Values estimated by a neural network (not simulated directly):

When TiCu2Al on GaSb(110) is calculated with ML-r2SCAN meta-GGA, the interface energy is 0.9 J/m². When CrB on InGaAs2(001) is calculated with ML-r2SCAN meta-GGA, the interface energy is 2.1 J/m².